Values estimated by a neural network for materials that may not exist (not calculations)

Al2Zr5Sc in Pbam, #55
functional: ML-DFT (r2SCAN)
speed of longitudinal sound waves: 5.54 km s⁻¹

Sn7CuCo12IrZr7 in F-43m, #216
functional: ML-DFT-PBEsol
modulus of elasticity in tension: 208 GPa

Pt2LaY in P-6m2, #187
functional: ML-DFT (r2SCAN)
spectral reflectance R(λ) at 650 nm: 43.0 %

Zn4B6O12S in P21/m, #11
functional: ML-DFT (r2SCAN)
band gap E_g neglecting spin-orbit coupling (r2SCAN): 5.02 eV

NiHfBa3S2O10 in Cmc21, #36
functional: ML-r2SCAN+U shifted to the HSE06 gap
direct absorption onset at α = 10 μm⁻¹: 4.96 eV

FeLaSi in P4/nmm, #129
functional: ML-r2SCAN+rVV10
maximum phonon wavenumber: 331 1/cm

GaCr3Ti3Ge2 in P-62m, #189
functional: ML-DFT (r2SCAN)
absorptive part of the interband relative permittivity at 1.25 eV: 25.6

AgLuS2 in P3m1, #156
functional: ML-DFT (r2SCAN)
maximum longitudinal piezoelectric stress coefficient: 0.59 C/m²

LaGa8Co6B2Os2 in P4/mmm, #123
functional: ML-DFT (r2SCAN)
absorptive part of the interband relative permittivity at 5 eV: 11.1

K2Ni3Te4 in Fmmm
functional: ML-r2SCAN+rVV10 shifted to the HSE06 gap
refractive index n in the crystallographic c direction at λ = 589 nm: 3.71

V3MoCr4 in Pmmm
functional: ML-DFT (r2SCAN)
universal anisotropic index: 0.88

Ba2Na3SiB20C in P-1
functional: ML-DFT (r2SCAN)
estimated V(∂E_g^dir/∂V): 0.42 eV

Ag15Cu4VCa18 in P21, #4
functional: ML-DFT (r2SCAN)
r.m.s. Fermi speed: 3.37 ×10⁵ m/s

HfBi3Ag3Se8 in P-1, #2
functional: ML-r2SCAN+rVV10
crystallographic density D_x: 7.85 g/cm^3

Cu2RuMn3 in P4/mmm, #123
functional: ML-DFT (r2SCAN)
wavelength at the reflectance minimum: 447 nm

GaNb4C2Sb in P-6m2, #187
functional: ML-DFT (r2SCAN)
lowest plasmon energy: 20.1 eV